Approximate values: calculated results with some random noise added.

The approximate HSE06 result for the binding energy (positive if they attract) (between neutral defects) of the (Ge_Si + Zn_Si) complex in diamond cubic silicon is 0.3 eV.
Based on approximate HSE06, the transition level above valence band (-1/-2) for Si on Zr's site next to Ti on Zr's site in monoclinic ZrO2 (P21/c) (remark: some electrons of Si_Zr–Ti_Zr(-2) may be the host's own) is estimated at 5.4 eV.
Here the migration barrier (in all three dimensions) for Fe diffusing interstitially in zinc blende cadmium telluride (F-43m, singly positive, unpaired electrons: 3) (remark: The search reached its limit of time before it had tried every likely hop, so a lower path is likelier than usual) is given by approximate r2SCAN as 0.0 eV.
The energy relative to the main interface site (as an interstitial, in the interior of In0.5Al0.5P) for an interstitial chlorine atom at the interface of In0.5Al0.5P grown on (001)-oriented In0.5Ga0.5P (1.55·10¹⁴ at./cm²), according to approximate HSE06, is 0.0 eV.
The approximate HSE06 metastable transition level below conduction band (0/-1) for the (S_O + Sn_Hf) complex in baddeleyite-type hafnium oxide (remark: a level of S_O–Sn_Hf may be missing) is about 0.5 eV.
The approximate HSE06 binding energy (positive if they attract) (between neutral defects) for Mg on Cu's site next to a vacancy of O in Cu2O (Pn-3m) (remark: Mg_Cu–v_O(0) has rearranged away from the named sites) is 0.28 eV.
